# ML estimates (not first-principles results)

At the ML-r²SCAN+rVV10 with HSE06 band edges level, a vacancy on the Te sublattice in orthorhombic AgNaTe (space group Pnma) (in the growth that favours it most) (remark: further charges may be stable) shows a formation energy with Fermi level in mid gap of 1.98 eV.
According to ML-r²SCAN+rVV10, amorphous Hf38Ba32Zr18Si12 oxynitride with 18% N (remark: a learned potential made the glass) has a formation energy of -3.12 eV/atom.